Machine-learning estimates, not calculations

Task: estimate the ML-HSE06 result for a silicon dopant on a hafnium site next to a tellurium dopant on an oxygen site in HfO2 (Pca21) (remark: shallow levels aren't counted).
Answer: Ec − ε(2+/0) 3.97 eV